- H12C8BrN7O8 (space group P-1): ML-r²SCAN+rVV10 electron effective mass 8.3 m_e